Surrogate-model predictions

* Al2O3 [R-3c], interstitial manganese diffusion, corundum, charge +2: ML-r2SCAN hopping barrier for long-range diffusion 3.21 eV
* BeO, Zr on interstitial sites carrying total charge +2, wurtzite: ML-estimated HSE06 migration enthalpy 1.67 eV
* zinc-blende ZnTe, interstitially diffusing S carrying total charge +2: ML-predicted r2SCAN migration barrier 0.68 eV
* TiO2 [P42/mnm], Zn on Ti moving with a neighbouring V_Ti, q = -6, rutile: ML-predicted r2SCAN migration enthalpy 1.53 eV
* SiGe, ordered as zinc blende (the real alloy is random), mobile interstitial Cd in the 0 charge state: ML-estimated r2SCAN migration barrier 1.07 eV
* Sc2O3 [Ia-3], interstitial Co atom in the +3 charge state, bixbyite: ML-estimated r2SCAN rate-limiting migration barrier 2.06 eV
* ZrO2, +2 state of interstitially diffusing Co, monoclinic: ML-HSE06 migration barrier 3.11 eV
* GaP [F-43m], Be(i) carrying total charge +2, zinc-blende: surrogate HSE06 rate-limiting migration barrier 0.85 eV
* zinc-blende AlAs, Sb_i in the -1 charge state: ML-r2SCAN rate-limiting migration barrier 1.04 eV
* rock-salt ZrN, Cu on the N site paired with a N vacancy: ML-predicted r2SCAN long-range migration barrier 3.52 eV
* CdTe [F-43m], Cr_int in charge state +1, zinc-blende: estimated r2SCAN diffusion barrier 0.5 eV
* SiC [F-43m], vacancy-assisted Sc on Si sites (with V_Si) [+3], 3C: surrogate r2SCAN migration barrier 5.26 eV